Output of a DFT surrogate for known or invented materials (not first-principles results):

[ML-r2SCAN] Re2Ti2C2N (0001) surface (space group P-3m1, no. 164): surface energy = 2.16 J/m2
[ML-r2SCAN] TiSr2SiO6 (01-2) surface (space group P-1, no. 2): surface energy = 1.06 J/m2
[ML-r2SCAN] GaZn2CuLa (112) surface (space group Imm2, no. 44): surface energy = 1.10 J/m2
[ML-r2SCAN] Ga8Na3Hf3 (011) surface (space group Immm, no. 71): surface energy = 0.85 J/m2